# Learned estimates of DFT results for known or invented materials (not calculations)

Q: What does ML-r²SCAN with HSE06 band edges give for a PdGa contact on 3C-SiC(100) (remark: this method failed a lab check)?
A: The Schottky barrier height for electrons is 0.73 eV.

Task: estimate the ML-r²SCAN+rVV10 result for glassy (ZnO)0.591(ZrO2)0.332(Ga2O3)0.036(SnO2)0.041 (remark: a learned potential made the glass).
Answer: density 5.57 g cm⁻³

Task: estimate the ML-r2SCAN meta-GGA result for the a-SiO2–CdNi interface (remark: a learned potential made the glass; this method failed a lab check).
Answer: EWF 3.80 eV

Q: What does ML-r2SCAN meta-GGA give for the (10-11) surface plane of SrCa4(PO4)3Cl [P6_3, No. 173]?
A: The specific surface energy is 0.91 J/m^2.

Q: What does ML-r²SCAN+rVV10 give for a Cu3TaSe4(110) [P-43m]/ZnGeAs2(110) [I-42d] stack (remark: this method failed a lab check)?
A: The work of separation per unit area is 0.70 J/m^2.

Task: estimate the ML-r²SCAN+rVV10 result for monolayer phosphorene on Cu(100).
Answer: energy per unit area to separate the interface into unrelaxed slabs 1.61 J/m^2

Task: estimate the ML-r2SCAN meta-GGA result for TlAgZn14S16 [P-4m2, No. 115] (at 300 kelvin).
Answer: phonon thermal conductivity of the isotopically pure crystal 6.6 W/m-K

Q: What does ML-r²SCAN+rVV10 give for La4Zn3Bi4PbO16 [P-1, No. 2]?
A: The rigidity modulus is 31.4 GPa.

Task: estimate the ML-r²SCAN with hybrid band edges result for an a-Y0.8Ta0.2O1.7 gate dielectric on Ge (remark: a learned potential made the glass; this method failed a lab check).
Answer: conduction-band offset ΔEc (Y0.8Ta0.2O1.7 relative to Ge) 2.52 eV

Q: What does ML-r²SCAN+D3 give for glassy Al20Ga12Te31Se37 (remark: a learned potential made the glass)?
A: The energy of formation (E_form) is -0.45 eV atom⁻¹.

Q: What does ML-HSE06 hybrid DFT give for BaPr2Ho6S15 [P-42_1m, No. 113] (remark: 4f levels left out)?
A: The predicted E_gap is 0.73 eV.

Q: What does ML-r2SCAN meta-GGA give for the (1 1 2) surface plane of Rh6Os5 [Cmm2, No. 35]?
A: The specific surface energy is 2.89 J/m^2.

Q: What does ML-r²SCAN with HSE06 band edges give for O on N's site in CaCN2 [R-3m] (remark: further charges may be stable)?
A: The (+/0) thermodynamic transition level above the valence band edge is 3.04 eV.

Task: estimate the ML-r²SCAN+D3 result for amorphous Sn32Si9Te39Se20 (remark: a learned potential made the glass).
Answer: energy of formation (E_form) -0.16 eV atom⁻¹

Q: What does ML-r²SCAN+rVV10 with HSE06 band edges give for the single-layer GeSe/Mo(110) interface (remark: this method failed a lab check)?
A: The Schottky barrier height for electrons is 0.96 eV.

Task: estimate the ML-r2SCAN meta-GGA result for a-SiO2/a-HfO2 (oxide layer: 75% Al + 25% Nd) (remark: a learned potential made the glass; this method failed a lab check; the HfO2 is largely crystalline).
Answer: shift in threshold voltage -0.125 V